# Surrogate-model predictions

yttrium iridium germanide Y<sub>2</sub>Ir<sub>3</sub>Ge<sub>5</sub> [Ibam, #72], neutral V<sub>Y</sub>, in the yttrium-rich limit by ML-r2SCAN meta-GGA -> formation energy 4.20 eV
AcMg<sub>2</sub>Be<sub>2</sub>InFe<sub>6</sub> [Pmm2, #25], neutral V<sub>Mg</sub>, in the magnesium-rich limit by ML-r2SCAN meta-GGA -> formation energy 1.67 eV
SrMgGePbO5 [P-421m], neutral Ge vacancy, Ge-rich by ML-r2SCAN meta-GGA -> formation energy 8.39 eV
ytterbium neptunium sulfide YbNpS<sub>3</sub> [R-3, #148], neutral V<sub>S</sub>, in the sulfur-rich limit by ML-r²SCAN+rVV10 -> formation energy 4.07 eV
Li5Mn3Fe2N5 [Pmn21], neutral N vacancy, N-rich by ML-r2SCAN meta-GGA -> formation energy 2.11 eV
potassium magnesium palladium oxide K<sub>2</sub>MgPd<sub>2</sub>O<sub>6</sub> [C2/m, #12], neutral V<sub>O</sub>, in the oxygen-rich limit by ML-r2SCAN meta-GGA -> formation energy 2.22 eV
tantalum niobium oxide Ta<sub>2</sub>NbO<sub>6</sub> [P222, #16], neutral V<sub>Nb</sub>, in the niobium-rich limit by ML-r²SCAN+U -> formation energy 1.18 eV
intermetallic Tb<sub>2</sub>MgV<sub>2</sub> [P4/mbm, #127], neutral Vac<sub>Tb</sub>, in the terbium-rich limit by ML-r2SCAN meta-GGA -> formation energy 2.43 eV
MgMnO3 [R-3], neutral O vacancy, O-rich by ML-r2SCAN meta-GGA -> formation energy 3.89 eV
MgHf2Ir2 [P4/mbm], neutral Hf vacancy, Hf-rich by ML-r2SCAN meta-GGA -> formation energy 3.48 eV
C10H15ClN4OSZn [P-1], neutral H vacancy, H-rich by ML-r²SCAN+rVV10 -> formation energy 1.69 eV
Y5SiSe4 [I4/m], neutral Se vacancy, Se-rich by ML-r2SCAN meta-GGA -> formation energy 4.58 eV